* Aea2 Si2CN4(100) on Pm-3m BaZrO3(110), fit 2: ML-r²SCAN+rVV10 with HSE06 band edges conduction band offset of Si$_{2}$CN$_{4}$ with respect to BaZrO$_{3}$ 2.09 eV
* InSb(110)/cubic HfO$_{2}$(110): ML-r²SCAN+rVV10 with HSE06 band edges conduction band offset of InSb with respect to HfO$_{2}$ -2.09 eV
* Cs$_{2}$PbCl$_{6}$(111)/hexagonal MoS$_{2}$(0001): ML-r²SCAN+rVV10 with HSE06 band edges conduction band offset of Cs$_{2}$PbCl$_{6}$ with respect to MoS$_{2}$ -0.96 eV
* IrP$_{3}$(100)/CuGaS$_{2}$(101): ML-r²SCAN+rVV10 with HSE06 band edges conduction band offset of IrP$_{3}$ with respect to CuGaS$_{2}$ -0.26 eV
* Fd-3m Ge(110) on F-43m CdTe(100): ML-r²SCAN+rVV10 with HSE06 band edges conduction band offset of Ge with respect to CdTe 0.35 eV
* AgAlO$_{2}$(10-10)/PbZrO$_{3}$(100): ML-r²SCAN+rVV10 with HSE06 band edges conduction band offset of AgAlO$_{2}$ with respect to PbZrO$_{3}$ -1.62 eV
* hexagonal GaN(0001)A/PbBr$_{2}$(001): ML-r²SCAN+rVV10 with HSE06 band edges conduction band offset of GaN with respect to PbBr$_{2}$ 0.03 eV
* KPrTe$_{2}$(10-14)/InPO$_{4}$(001): ML-r²SCAN+rVV10 with HSE06 band edges (remark: 4f levels left out) conduction band offset of KPrTe$_{2}$ with respect to InPO$_{4}$ -0.91 eV